A machine-learned model estimated all of the following values to approximate the stated functional; they are not calculations or measurements. Some random noise has been added.

According to ML-predicted r2SCAN, the dopant segregation energy for the Hf$_{3}$Si$_{2}$/Si(100) interface with interstitial zirconium (remark: an idealized interface) equals -2.98 eV.
The binding energy of the complex (isolated defects minus complex) for neutral defects for the Ru-Si pair (Ru_In–Si_O) in cubic In₂O₃, according to ML-predicted HSE06, is 1.38 eV.
In the ML-predicted r2SCAN description of carbon at a site normally held by Si at the interface of ScNiSi on Si(100) (remark: an idealized interface), the segregation energy per dopant atom is -0.54 eV.
System: a monovacancy with one In and one Ga substituted in its first shell in diamond-cubic Ge (Fd-3m); functional: ML-predicted HSE06; total association energy (energy released when the vacancy and all dopants come together, all species neutral): 1.8 eV.
The ML-predicted HSE06 number for the E_b (neutral defects, positive means attraction) of a pair made of substitutional S on the O site and substitutional Nb on the Zr site in monoclinic ZrO2 (P2_1/c) is -0.3 eV.
The short answer is that the ML-predicted HSE06 trapping energy (energy released when the neutral cluster binds one more neutral interstitial) for the complex formed when one fluorine atom in an interstitial position joins a dopant-vacancy complex of composition C2V in diamond-cubic Ge is 2.25 eV.
The ML-predicted r2SCAN+rVV10 relaxed adhesion energy (work per area to split the interface, minimized over which surface keeps the impurity) for Al$_{3}$Sc(111) bonded to 4H-structured SiC(11-20) with 4.7 atoms/nm² of chromium in between (remark: this method failed its lab check) is 3.0 J m-2.
Q: What is the ML-predicted r2SCAN relaxed work of separation for a layer of Sn(100) on a substrate of ZrN(110) with 1.0e15 hydrogen atoms per square centimetre sandwiched between them (remark: not checked against measurements)? A: 0.4 J m-2.
ML-predicted r2SCAN+rVV10 predicts the work of separation after relaxation for the CuAu(101)/NaF(001) interface after the addition of 8.0e14 chlorine atoms per square centimetre (remark: this method failed a lab check: a work of adhesion's change between two substrates) to be 0.3 J m-2.
For a single arsenic atom replacing Si at the buried interface of Mg-covered SiGe(110) (remark: an idealized interface), the interface segregation energy (lowest-energy interface site minus semiconductor bulk site) at the ML-predicted r2SCAN level of theory is -1.2 eV.
ML-predicted HSE06 predicts the binding energy of the complex for neutral pair from neutral constituents (positive means attraction) for zirconium at an interstitial site neighboring sodium at an interstitial site in zinc blende Si0.5Ge0.5 (compositionally ordered alloy) to be 0.5 eV.
Within the ML-predicted HSE06 approximation, the E_bind for neutral pair from neutral constituents (energy cost of separating the pair) for B on Zn's site next to interstitial Zn in zinc-blende ZnSe (F-43m) takes the value 0.8 eV.
Modelling a monovacancy with four Sb substituted in its first shell in Si with oxygen at an interstitial site attached with ML-predicted HSE06, one finds that the interstitial trapping energy (energy before capture minus energy after, neutral charge states throughout) is 0.56 eV.
ML-predicted HSE06 puts the binding energy (positive = bound) for neutral pair from neutral constituents for Ru at an interstitial site complexed with O at an interstitial site in diamond-cubic germanium (Fd-3m, cubic) at 0.7 eV.
ML-predicted HSE06 | the complex formed when an extra copper atom between lattice sites joins a monovacancy with three Sb substituted in its first shell in diamond cubic Si | interstitial binding energy (relative to the existing neutral cluster and a distant neutral interstitial, positive if bound) | about 2.6 eV
The predicted interface segregation energy (lowest-energy interface site minus semiconductor bulk site) for indium occupying one Si site at the interface of Ta$_{5}$Si$_{3}$ on Si(111) (remark: an idealized interface), using ML-predicted r2SCAN, is -0.70 eV.
Q: What is the ML-predicted r2SCAN+rVV10 work of separation (relaxed separated slabs minus the joined interface, per unit area, with the impurity on its preferred side) for Cr(110) on ZnO(10-10) with 8.0 atoms of carbon per square nanometre trapped beneath the film (remark: this method failed a lab check: a work of adhesion's change between two substrates)? A: 1.3 J m-2.
